| Formula | Space group | Case | Functional | Formation energy [eV] |
|---|---|---|---|---|
| Ba3V3O8 | Cmcm | neutral Va_O, under oxygen-rich conditions | ML-r²SCAN | 5.3 |
| ordered ZnSe0.5S0.5 | I-42d | neutral v_S, under sulfur-rich conditions | ML-r²SCAN+rVV10 | 4.1 |
| CdAl4As4S | I-4 | neutral v_S, under sulfur-rich conditions | ML-r²SCAN+rVV10 | 3.8 |
| ZnTaS2 | P-6m2 | neutral v_S, under sulfur-rich conditions | ML-r²SCAN+rVV10 | 3.3 |